the junction between GaAs₀.₈₇₅Sb₀.₁₂₅ and In₀.₆₂₅Al₀.₃₇₅As, pseudomorphic on GaAs₀.₅₅P₀.₄₅(110) was studied in ML-HSE06 + SOC (remark: this method failed a lab check), where its electron barrier from the first layer into the second equals -0.29 eV.
Within ML-RPBE, the (011̄8) facet of rhombohedral Hf₃WC₄ (R3̄m) is found to have an adsorption energy of C by RPBE of 2.48 eV.
P4₂/mnm GeO₂ (110)/I4̄2d AgPdSe₂ (110) was studied in ML-r2SCAN+rVV10 (remark: this method failed a lab check), where its work of separation equals 0.73 J/m².
The (100) facet of tetragonal Mn₃As (P4₂/n) was studied in ML-r2SCAN, where its surface energy equals 1.10 J/m².